Estimates from a network trained on simulations (not simulated directly)

ML-DFT (r2SCAN) run on Rh3Sr2GeSi4 (Cmcm, no. 63) finished: reflectivity at 450 nm = 44.2 %